ML estimates for real and hypothetical materials (not simulated directly).

ML-DD-r2SCANH predicts that LiCaSn9 (C2/m) has a predicted band gap of 0.29 eV.
ML-r2SCAN gives Ba3 O12 S1 Si3 Zn4 (P6$_3$/mmc) a static dielectric constant of 10.6.
ML-r2SCAN predicts that Ag2 Ge1 Hg2 O5 (P2$_1$) has an electronic permittivity of 5.74.
ML-r2SCAN+rVV10 gives Ti$_2$S$_3$ (dititanium trisulfide) (R$\bar{3}$) a shear modulus of 62 GPa.